Formula; Space group; Method; Result
orthorhombic Ga₃Ir₂Ni₄; Pmm2; ML-DFT (r2SCAN); Drude plasma energy ħΩ_p 3.46 eV
orthorhombic Cr₁₄WTa; Cmmm; ML-DFT (r2SCAN); Drude plasma energy ħΩ_p 2.86 eV
rhombohedral Zn₃Al₃Zr₂; R3m; ML-DFT (r2SCAN); Drude plasma energy ħΩ_p 4.43 eV
CrMnMoZn; F-43m; ML-DFT (r2SCAN); Drude plasma energy ħΩ_p 1.69 eV
Hf2RuNi; Cmcm; ML-DFT (r2SCAN); Drude plasma energy ħΩ_p 3.50 eV
tetragonal CoCeB₄; P4/mmm; ML-DFT (r2SCAN); Drude plasma energy ħΩ_p 2.08 eV
monoclinic NiCuSi₂; Cm; ML-DFT (r2SCAN); Drude plasma energy ħΩ_p 5.55 eV
ErTi2Pt9; P4/mmm; ML-DFT (r2SCAN); Drude plasma energy ħΩ_p 2.86 eV
LaY3AlCuNi7; P-6m2; ML-DFT (r2SCAN); Drude plasma energy ħΩ_p 3.08 eV
Ba5Sr4In4; I4/m; ML-DFT (r2SCAN); Drude plasma energy ħΩ_p 1.55 eV
Sr9Bi10O30; P-1; ML-DFT (r2SCAN); Drude plasma energy ħΩ_p 1.97 eV
rhombohedral AlPd₄P₁₀; R3m; ML-DFT (r2SCAN); Drude plasma energy ħΩ_p 2.61 eV
monoclinic Sn₃GaSr; C2/m; ML-DFT (r2SCAN); Drude plasma energy ħΩ_p 4.33 eV
FeSr3Ag2; C2/m; ML-DFT (r2SCAN); Drude plasma energy ħΩ_p 2.14 eV
tetragonal Rh₂Pt₄Ni₈Al₉Hf; P4/mmm; ML-DFT (r2SCAN); Drude plasma energy ħΩ_p 4.04 eV
orthorhombic Ru₂Ni₃Co₃; Cmmm; ML-DFT (r2SCAN); Drude plasma energy ħΩ_p 4.57 eV
rhombohedral Pd₂BiCa₃Sr₂; R3m; ML-DFT (r2SCAN); Drude plasma energy ħΩ_p 2.14 eV
orthorhombic Pd₃Mn₂Ti; Cmmm; ML-DFT (r2SCAN); Drude plasma energy ħΩ_p 2.98 eV
orthorhombic PdRh₂P; Pmmn; ML-DFT (r2SCAN); Drude plasma energy ħΩ_p 4.24 eV
Y4Ir3In; P4/mmm; ML-DFT (r2SCAN); Drude plasma energy ħΩ_p 4.44 eV
AgAuRu2Se5; R3m; ML-r2SCAN+rVV10; Drude plasma energy ħΩ_p 1.55 eV
tetragonal WPbPd₆CuO₁₁; I4mm; ML-DFT (r2SCAN); r2SCAN plasma frequency 1.40 eV
rhombohedral Ga₃Pt₃Mg; R3m; ML-DFT (r2SCAN); r2SCAN plasma frequency 5.13 eV
tetragonal RhInU; P4̄2m; ML-r2SCAN+D4, from the Fermi surface; mean plasma energy ħω_p 1.52 eV